Estimates from a network trained on simulations for possibly hypothetical materials (not calculations).

Calculations on Rb5Na3Hf5Ag2Br30 in P-31c with ML-DFT-HSE06 yield a predicted bandgap energy of 3.84 eV. With ML-r²SCAN with HSE06 band edges, we obtain for interstitial H in Ga2O3 in C2/m (in the growth that favours it most) (remark: further charges may be stable) a defect formation energy at mid-gap of -0.03 eV. Calculations on P2/c GdTaO4(001) on Pnma LaInO3(110) with ML-r²SCAN+rVV10 (remark: this method failed a lab check) yield a work of separation per unit area of 1.67 J m⁻². With ML-HSE06 + spin-orbit coupling, we obtain for the In0.3125Ga0.6875As0.75Sb0.25/In0.5Ga0.5As0.5P0.5 heterojunction on GaSb(001) (remark: this method failed a lab check) a hole barrier from In0.3125Ga0.6875As0.75Sb0.25 into In0.5Ga0.5As0.5P0.5 of 0.27 eV. Calculations on the (101) surface plane of La3RuSn2 intermetallic in Pnma with an ML model of the study of adsorption in HSE06+D4 (starting from r²SCAN's structures) yield a ΔE_ads(CO) at the HSE06-D4 level of -2.72 eV. With ML-DFT-r2SCAN, we obtain for ZrV3FeMo intermetallic in P-62c a formation energy of -0.04 eV per atom. With ML-r²SCAN+rVV10, we obtain for rubidium copper protactinium selenide (Rb2Cu2PaSe4) in C2/m a predicted bandgap energy of 0.56 eV. Calculations on YHf3Ga3Rh2Pb2W6 in P-62m with ML-DFT-r2SCAN yield a bulk modulus B of 159 GPa. With ML-DFT-r2SCAN, we obtain for the Ir–Rh antisite pair in Ag2Rh5Ir4 intermetallic in Fmmm (charge: 0) an energy cost of swapping two nearby atoms of -0.24 eV. With an ML model of the study of a defect (r²SCAN, against HSE06's band edges), we obtain for an iron substitutional on nickel in zinc nickel oxide (Zn2Ni3O8) in C2/m (remark: further charges may be stable) a defect formation energy E_f (E_F at midgap, most favorable chemical potentials) of 0.05 eV. With ML-r²SCAN+rVV10, we obtain for hexagonal AlN(10-10) covered by orthorhombic MoP2(010), coincidence cell 2 (remark: this method failed a lab check) a work of separation per unit area of 1.52 J m⁻². Calculations on OVGe2 in Pbam with ML-DFT-r2SCAN yield a formation energy of -0.83 eV per atom. With ML-r²SCAN+rVV10, we obtain for a-Ge34Sb15Se51 (remark: a learned potential made the glass) a Young's modulus E of 24.6 GPa. Calculations on a-(Ta2O5)0.6(La2O3)0.29(Al2O3)0.11 with ML-r²SCAN+rVV10 (remark: a learned potential made the glass) yield a Young's modulus E of 89 GPa. Calculations on the (301) surface plane of aluminum fluoride (AlF3) in Im-3 with ML-DFT-r2SCAN yield an E_surf of 1.08 J m⁻². Calculations on ZnSe(110) with a NiSi2 overlayer with ML-DFT-r2SCAN yield an areal energy density of the interface of 1.12 J m⁻². With ML-DFT-HSE06, we obtain for the (0001) surface of MgBr2 in P-3m1 (from the bulk band edges) a valence band maximum below the vacuum level of 7.96 eV. With ML-r²SCAN+rVV10 with HSE06 band edges, we obtain for P4/mmm SrNb4O6(001) on Fm-3m CaO(100) (remark: this method failed a lab check) a φ_Bn of 2.22 eV. With ML-r²SCAN+D4, we obtain for Ti21Nb7SbAs3 in P3m1 a predicted bandgap energy of 0.00 eV. Calculations on a lithium substitutional on calcium in NaCa2Si3O8(OH) in P-1 (growth conditions most conducive to defect formation) with ML-r²SCAN with HSE06 band edges (remark: further charges may be stable) yield a defect formation energy at mid-gap of 0.32 eV. Calculations on amorphous Ga37Te11Se52 with an ML model of a learned potential yield a density (d) of 4.61 g/cm³. Calculations on ZnO(10-10) with an Er3Si5 overlayer with ML-DFT-r2SCAN yield an areal energy density of the interface of -3.59 J m⁻². Calculations on the GaAs/In0.0625Al0.9375As heterojunction on InP(001) with ML-HSE06 + spin-orbit coupling (remark: this method failed a lab check) yield an electron barrier from GaAs into In0.0625Al0.9375As of 0.42 eV. With ML-r²SCAN+rVV10, we obtain for monolayer PbI2 on PdTe2 an ideal work of separation (unrelaxed) of 0.20 J m⁻².